# ML estimates (not simulated directly)

P42/mnm TiO2(100) on I41/amd YVO4(100) by ML-r2SCAN+rVV10 with HSE06 band edges => VBO (TiO₂ relative to YVO₄) 0.77 eV
ScCoPdGa (No. 216) by ML-r2SCAN => incompressibility 135 GPa
BaMnO₂At (No. 63) by ML-r2SCAN+U (remark: without LO-TO splitting) => highest optical phonon frequency at Γ 610 cm⁻¹
K₂Cu₃Ti₅O₁₄ (No. 2) by ML-r2SCAN => estimated bandgap energy 1.25 eV
Na(110) bonded to B-ended MgB₂(0001) (aluminium diboride structure) by ML-r2SCAN+rVV10 (remark: this method failed a lab check) => work of separation 2.27 J m⁻²
CaSnSb₂ (No. 122), vanadium-on-Sn substitution by ML-HSE06 (remark: further charges may be stable) => acceptor ionization energy (0/-1) 0.21 eV
trigonal SiO₂(011̄1)/tetragonal InGaAs₂(112) [zincblende (110)] heterointerface by ML-r2SCAN+rVV10 with HSE06 band edges => VBO (SiO₂ relative to InGaAs₂) -3.78 eV
Ru2H (C222), (001) surface by ML-r2SCAN => E_vac − E_F 4.92 eV
BeSiP₂ (No. 26), Be self-interstitial by ML-HSE06 (remark: further charges may be stable) => ε(+1/0) − E_v 1.37 eV
Pd₅B₂ on a 6H-SiC(0001̄) substrate by ML-r2SCAN with HSE06 band edges (remark: this method failed a lab check) => electron barrier height 0.98 eV
crystalline ScNiC₂/a-HfSiO₄ interface, with 4.5 O/nm² at the interface by ML-r2SCAN (remark: a learned potential made the glass; this method failed a lab check) => effective work function 4.11 eV
ZrVSb (No. 62), neutral Zr vacancy defect, Zr-rich by ML-r2SCAN => E_form 2.42 eV